Values estimated by a neural network (not first-principles results).

We ran ML-DFT (r2SCAN) on Bi₂Ba₃RbSbO₉ [P1, no. 1] and found that its distance to the next valence band is 0.57 eV.